Surrogate-model predictions

{"compound": "P4/mmm CoPt(101) on F-43m AlAs(111)A", "method": "ML-estimated r2SCAN+rVV10", "remark": "this method failed a lab check: work of separation", "separation work [J m-2]": 1.95}
{"compound": "hexagonal AuSn (0001)/tetragonal NbPd3 (101)", "method": "ML-estimated r2SCAN+rVV10", "separation work [J m-2]": 3.45}